Rough figures, taken from calculations and perturbed at random

The Mg_In-Zr_In complex in bixbyite In2O3 (space group Ia-3) was studied in approximate HSE06, where its binding energy evaluated at the conduction band's bottom equals 0.61 eV.
Within approximate HSE06, the Mg_Sc-V_Sc pair in cubic Sc2O3 (space group Ia-3) (remark: Mg_Sc–v_Sc(+1) can rearrange into a lower defect; the host may rearrange around Mg_Sc–v_Sc(+1); the host may rearrange around v_Sc(+1)) is found to have a pair binding energy (Mg_Sc(0) + v_Sc(+1) → Mg_Sc–v_Sc(+1)) of 0.92 eV.
A missing O atom beside a Ca_Zr substitution in monoclinic ZrO2 (space group P21/c) was studied in approximate HSE06 (remark: the host may rearrange around Ca_Zr(0)), where its neutral complex dissociation energy equals 6.61 eV.
Within approximate HSE06, a complex of Sr on the Hf site and substitutional Y on the Hf sublattice in Hf0.5Zr0.5O2 in hafnia's polar orthorhombic form, with Hf and Zr in alternate (001) planes (remark: the host may rearrange around Sr_Hf–Y_Hf(+2); the host may rearrange around Sr_Hf(+2); the host may rearrange around Y_Hf(+1)) is found to have a pair binding energy for a Fermi level at the host's own trapped hole's level of 0.32 eV.
A nearest-neighbor pair of an extra, interstitial O atom and F replacing an O atom in ferroelectric orthorhombic HfO2 was studied in approximate HSE06 (remark: F_O–O_i(-1) has rearranged away from the named sites), where its binding energy (Fermi level at mid-gap) equals 1.3 eV.
Nb on W's site next to O on Se's site in bulk 2H-WSe2 was studied in approximate HSE06, where its binding energy for Nb_W(-1) + O_Se(0) + h⁺ → Nb_W–O_Se(0) equals 0.17 eV.
Y at a Sn site paired with an O vacancy in litharge-type SnO was studied in approximate HSE06 (remark: Y_Sn–v_O(+1) has rearranged away from the named sites), where its binding energy with pair and constituents neutral equals 0.74 eV.
Within approximate HSE06, Si on the Al sublattice in the first coordination shell of a single Ti atom replacing Al in wurtzite AlN (space group P63mc) is found to have a binding energy when E_F lies at the conduction band's bottom of 0.46 eV.
The 1NN complex of the C-on-Si substitution with one B atom in place of a host Si atom in β-Si3N4 was studied in approximate HSE06, where its energy gain upon B_Si(-1) + C_Si(0) → B_Si–C_Si(-1) equals 0.13 eV.
The P_Si-P_Si pair in α-quartz SiO2 was studied in approximate HSE06 (remark: the host may rearrange around P_Si–P_Si(0)), where its E_B (neutral) equals 2.99 eV.
Within approximate HSE06, Sn on the Ga sublattice in the first coordination shell of S occupying one O site in β-Ga2O3 (space group C2/m) is found to have a binding energy (positive if they attract) (Fermi level at the conduction band's bottom) of -0.14 eV.
A nearest-neighbor pair of magnesium at a gallium site and cadmium replacing a gallium atom in zinc-blende GaP was studied in approximate HSE06, where its pair binding energy (Cd_Ga(-1) + Mg_Ga(-1) → Cd_Ga–Mg_Ga(-2)) equals -0.23 eV.
Within approximate HSE06, the 1NN complex of N on the O sublattice with one Ca atom in place of a host Al atom in α-Al2O3 (space group R-3c) is found to have a binding energy, neutral complex from neutral partners of 1.51 eV.
Interstitial F next to interstitial O in SiGe, ordered as zinc blende (the real alloy is random) was studied in approximate HSE06 (remark: F_i can rearrange into a lower defect), where its binding energy for E_F pinned at the conduction band's bottom equals 0.65 eV.
The nearest-neighbour pair of substitutional N on the C site and N substituting for C in β-SiC was studied in approximate HSE06, where its reaction energy gain for N_C(+1) + N_C(+1) → N_C–N_C(+2) equals -0.29 eV.
Within approximate HSE06, the nearest-neighbour pair of Na substituting for Zn and substitutional F on the O site in wurtzite ZnO (remark: a level of Na_Zn may be missing) is found to have a binding energy at E_F = the conduction band's bottom of 0.84 eV.